Formula, Method, Film–substrate separation [Å]
Pt3Sn(111) on TaN(10−11) (ε-TaN structure), ML-r²SCAN+rVV10, 1.79
TiN(001) on Ta-ended Ta2B(001) (CuAl2 structure), ML-r²SCAN+rVV10, 2.18
Mg(0001) on Li2O(111) (antifluorite structure), ML-r²SCAN+rVV10, 3.01
Pd(111) on TiO2(110) (rutile structure), ML-r²SCAN+rVV10, 1.89
interface between Pb(111) and Hf-terminated HfB2(0001) (aluminium diboride type), ML-r²SCAN+rVV10, 2.57
interface between Ru(0001) and Ni2B(101) (CuAl2 type), ML-r²SCAN+rVV10, 1.78
interface between La(001) and TaN(001) (rock salt structure), ML-r²SCAN+rVV10, 2.38
Cu3Au(111) on Ga2O3(0001) (corundum structure), ML-r²SCAN+rVV10, 1.98